| compound | symmetry | functional | bulk modulus [GPa] |
|---|---|---|---|
| Ti2CoBi2 | C2/m | ML-r2SCAN | 60 |
| MgGaCu8AgAu7 | P4/mmm | ML-r2SCAN | 143 |
| Pd3ZnIn2 | P4/mmm | ML-r2SCAN | 142 |
| CaNiAl4 | Cmcm | ML-r2SCAN | 82 |
| Sr2Y6SiGe5 | P4 | ML-r2SCAN | 60 |
| EuZnIn3 | I4mm | ML-r2SCAN+rVV10 | 53 |
| Ca4Mn4NbIn6W | P-3m1 | ML-PBEsol | 66 |
| MgZnIn | Pnma | ML-r2SCAN+rVV10 | 57 |
| ScGa2N3 | Cmc21 | ML-r2SCAN | 172 |
| Sr4CaSi2 | Pbam | ML-r2SCAN | 26.1 |
| Fe5PtSi2 | R3m | ML-r2SCAN | 192 |
| Sr3Ga4O9 | P-1 | ML-r2SCAN | 81 |